README: all listed values are machine-learned estimates of what the stated method would give and should not be cited as calculations or measurements. Some random noise has been added.

Based on estimated DFT-HSE06, the binding energy E_b (> 0 is attractive) for neutral pair from neutral constituents for Ga at the Si position neighboring Bi at the Si position in zincblende Si0.5Ge0.5 (No. 216, an ordered alloy) is estimated at about 1.25 eV.
We consider Ru_Ge-Be_Si in zinc-blende Si0.5Ge0.5 (compositionally ordered alloy), for which the estimated DFT-HSE06 pairing energy (neutral defects, positive if bound) is about 0.32 eV.
For Al on Si's site next to La on Si's site in diamond cubic Si (Fd-3m), the binding energy (energy cost of separating the pair) for neutral pair from neutral constituents at the estimated DFT-HSE06 level of theory is 1.3 eV.
With the estimated DFT-HSE06 functional, the E_b (positive means attraction) for neutral defects for the As–Se complex (As_P–Se_P) in zinc blende indium(III) phosphide works out to about 0.82 eV.
The value we adopt for the estimated DFT-r2SCAN solute segregation energy (energy with the dopant at its preferred interface site less that with it in the semiconductor) of B at a site normally held by Si at the interface of Mo2C on Si (110) (remark: an idealized interface) is -0.88 eV.
[estimated DFT-r2SCAN] The segregation energy (final minus initial energy as the dopant leaves the semiconductor interior for the best interface site) for the NiSi2/Ge (111) heterointerface hosting C substituting for Ge (remark: an idealized interface) is 0.7 eV.
Density functional theory with estimated DFT-r2SCAN puts the work of adhesion (energy per area to part the interface into relaxed surfaces, leaving the impurity where the energy is lower) for B-terminated ScB2 (11-21) coated with Cr (110), with 7.2 atoms of N per square nanometre at the boundary (remark: not checked against measurements) at 4.38 J/m^2.
With the estimated DFT-r2SCAN functional, the segregation energy (minimum dopant energy over interface sites minus its energy within the semiconductor) for As on a host lattice site at the interface of Si (111) with an overlayer of CuGa2 (relaxed from COD 1524302) (remark: an idealized interface) works out to -0.81 eV.
The estimated DFT-r2SCAN data give the segregation energy (energy change on moving the dopant from inside the semiconductor to its most stable interface site) for Bi on the Ge sublattice at the plane of contact between Be and Ge (111) (remark: an idealized interface) as -0.64 eV.
The table lists the estimated DFT-HSE06 pairing energy for neutral pair from neutral constituents (> 0 is attractive) for a S atom occupying an O lattice site next to a Br atom occupying an O lattice site in rutile germania as -0.2 eV.
Note that the estimated DFT-r2SCAN segregation energy (final minus initial energy as the dopant leaves the semiconductor interior for the best interface site) for a single H interstitial sitting between the Pd2Ge film and the Si (111) surface (remark: an idealized interface) is -0.3 eV.
Entry for a layer of Nb (110) on a substrate of MgTiO3 (10-14) with 1/3 ML of C sandwiched between them (remark: not checked against measurements): estimated DFT-r2SCAN work of separation (relaxed separated slabs minus the joined interface, per unit area, with the impurity on its preferred side) = about 1.5 J/m^2.
In the case of the P_S–Re_W pair in 2H-tungsten disulfide, the binding energy (positive if they attract) (between neutral defects) from estimated DFT-HSE06 is 0.7 eV.
The estimated r2SCAN+rVV10 functional places the relaxed interfacial work of separation for the Au (111)/VB (101) boundary decorated with P at an areal density of 11.8 nm^-2 (remark: this method has passed no lab check, and failed one on pairs that react) at 0.9 J/m^2.
If you need the binding energy (positive means attraction) for neutral pair from neutral constituents for a pair made of a sulfur interstitial defect and a substitutional titanium atom in germanium, estimated DFT-HSE06 gives 1.6 eV.
Here the total neutral-cluster binding energy for the vacancy-dopant cluster P2SiV in diamond-cubic germanium is given by estimated DFT-HSE06 as about 2.87 eV.
